# Properties predicted by machine learning for real and hypothetical materials

HfPa2CoSnN3 (space group Immm, #71)
functional: ML-r2SCAN
shear modulus: 72 GPa